Machine-learning estimates, not calculations

crystal  space group  system  theory  remark  result
3C-silicon carbide  F-43m  v_C–Cl_C center  ML-predicted HSE06 hybrid DFT  shallow levels aren't counted  transition level above valence band (+3/+2) 1.03 eV
m-hafnium oxide  -  Nb_Hf–In_Hf center  ML-estimated HSE06 hybrid DFT  shallow levels aren't counted  transition level above valence band (0/-1) 4.02 eV